Estimated by a model fitted to DFT

* hexagonal LaZn5(11-21)/α-Al(110) interface: ML-predicted r2SCAN+rVV10 work of separation 1.9 J m-2
* C2/m Pt3Si(10-1) on F-43m AlP(100): ML-predicted r2SCAN+rVV10 (remark: this method failed a lab check: work of separation) work of separation 2.2 J m-2
* hexagonal TaSi2(0001)/fcc Au(111) interface: ML-predicted r2SCAN+rVV10 work of separation 2.8 J m-2
* Fm-3m PbS(110) on P4/nmm LaCuOSe(100): ML-predicted r2SCAN+rVV10 work of separation 0.7 J m-2
* hexagonal MgB2(0001)/L12 ScRh3(111) interface: ML-predicted r2SCAN+rVV10 work of separation 5 J m-2
* Ca(111) deposited on Ta-terminated TaB2(0001): ML-predicted r2SCAN+rVV10 (remark: this method has passed no lab check, and failed one on pairs that react) work of separation 2.1 J m-2
* tetragonal SrS2(001)/cubic KZnF3(100) interface: ML-predicted r2SCAN+rVV10 work of separation 1 J m-2
* hexagonal Zr(10-10)/orthorhombic K2Se3(110) interface: ML-predicted r2SCAN+rVV10 (remark: this method failed a lab check: work of separation) work of separation 2.7 J m-2
* hexagonal ScB2(0001)/rhombohedral NaHF2(01-12) interface: ML-predicted r2SCAN+rVV10 (remark: this method failed a lab check: work of separation) work of separation 1.4 J m-2
* cubic VH2(111)/tetragonal Fe2B(001) interface: ML-predicted r2SCAN+rVV10 work of separation 4.1 J m-2
* orthorhombic V2MoO8(010)/monoclinic ZnAs2(100) interface: ML-predicted r2SCAN+rVV10 work of separation 0.8 J m-2
* tetragonal FeNi(100)/monoclinic Ga2Se3(010) interface: ML-predicted r2SCAN+rVV10 (remark: this method failed a lab check: work of separation) work of separation 1.7 J m-2
* Nb(110) deposited on Al-terminated Ti2AlC(0001): ML-predicted r2SCAN+rVV10 (remark: this method has passed no lab check, and failed one on pairs that react) work of separation 3.9 J m-2
* orthorhombic Pt3Ge2(001)/orthorhombic Fe3Al2Si4(001) interface: ML-predicted r2SCAN+rVV10 work of separation 3.2 J m-2
* Be(0001) on TiSi(110) (FeB structure): ML-predicted r2SCAN+rVV10 (remark: this method has passed no lab check, and failed one on pairs that react) work of separation 2.5 J m-2
* cubic ZrN(100)/antiperovskite Sr3BiN(100) interface: ML-predicted r2SCAN+rVV10 (remark: this method failed a lab check: work of separation) work of separation 1.2 J m-2